Estimated by a model fitted to DFT

At the ML-estimated r2SCAN+rVV10 level, cubic Cu₃Au(110) with a tetragonal Hf₃Si₂(100) overlayer shows a W_sep of 3.54 J m⁻².

At the ML-estimated r2SCAN+rVV10 level, orthorhombic ZrO₂(100) with a cubic YRh₂(100) overlayer (remark: this method failed a lab check: work of separation) shows a W_sep of 2.2 J m⁻².

At the ML-estimated r2SCAN+rVV10 level, hexagonal SrPd₅(101̄0) with a hexagonal TaSi₂(101̄1) overlayer shows a W_sep of 4.18 J m⁻².

At the ML-estimated r2SCAN+rVV10 level, tetragonal Cu₂ZnGeS₄(110) with a cubic HfMo₂(110) overlayer (remark: this method failed a lab check: work of separation) shows a W_sep of 2.97 J m⁻².

At the ML-estimated r2SCAN+rVV10 level, R-3c NaNO3(10-11) on I-42m Cu2ZnGeS4(001) shows a W_sep of 0.37 J m⁻².

According to ML-estimated r2SCAN+rVV10, orthorhombic PbO(100) with a rhombohedral ZnSnF₆(112̄0) overlayer has a W_sep of 0.39 J m⁻².

According to ML-estimated r2SCAN+rVV10, hexagonal SrCuAs(101̄2) with a cubic Na(110) overlayer (remark: this method failed a lab check: work of separation) has a W_sep of 0.67 J m⁻².

At the ML-estimated r2SCAN+rVV10 level, cubic YZn(110) with a hexagonal Cd(0001) overlayer shows a W_sep of 1.77 J m⁻².